Values estimated by a neural network (not simulated directly):

Ag3NSO3 (R3c), (11-20) surface, from the bulk band edges by ML-HSE06 hybrid DFT => conduction band minimum below the vacuum level 3.51 eV
RaTa2Be3V2O14 (P-1), (102) surface, from the bulk band edges by ML-r2SCAN meta-GGA => conduction band minimum below the vacuum level 4.18 eV